# Surrogate-model predictions for materials that may not exist (not calculations)

Formula  Symmetry  Theory  ħω_p [eV]
Au5Al3  Cmcm  ML-r2SCAN meta-GGA  5.35
Zn5Fe5AgPt  P41  ML-r2SCAN meta-GGA  4.77
Ca₂ScRh₇As₃  No. 119  ML-r2SCAN meta-GGA  3.14
Hf₃Zr₃CoAl₂  No. 189  ML-r2SCAN meta-GGA  3.65
UNiHf₅  No. 123  ML-r2SCAN meta-GGA  2.86
Pt₁₁In₉  No. 10  ML-r2SCAN meta-GGA  4.40
Ti₃CBi  No. 221  ML-r2SCAN meta-GGA  3.04
Ba3SrCa2Au3  Pmm2  ML-r2SCAN meta-GGA  2.22
Ta₁₂Al₆Ga₆Pt₂Au  No. 194  ML-r2SCAN meta-GGA  2.11
Ta₅Ni₈Pd₅Pt₁₂  No. 187  ML-r2SCAN meta-GGA  2.46
Zn₄Cu₃Ni₆Ru  No. 12  ML-r2SCAN meta-GGA  3.71
Sr₂PdCuGa₄  No. 38  ML-r2SCAN meta-GGA  4.48
Zr₂Ti₄Mn₃N₃  No. 15  ML-r2SCAN meta-GGA  1.74
Mn₂Pd₅Ga  No. 55  ML-r2SCAN meta-GGA  4.02
Zr₆In₄C₃H₂  No. 28  ML-r2SCAN meta-GGA  3.52
La₅Ga₁₄Ag₂Sn₄  No. 99  ML-r2SCAN meta-GGA  3.46